Estimates for ideal, clean interfaces

| formula | functional | remark | work of separation W_sep [J m⁻²] |
|---|---|---|---|
| tetragonal HfO2 (001)/tetragonal BaSrTi2O6 (110) [perovskite (100)] interface | surrogate r²SCAN+rVV10 | - | 1.55 |
| hexagonal Cd (10-11)/tetragonal CdSnAs2 (110) interface | surrogate r²SCAN+rVV10 | this method failed a lab check: work of separation | 1.06 |
| fcc Pt (100)/tetragonal BaMoO4 (001) interface | surrogate r²SCAN+rVV10 | this method failed a lab check: work of separation | 0.9 |
| P6/mmm SrPd5(0001) on P4/mmm CoPt(100) | surrogate r²SCAN+rVV10 | - | 3.78 |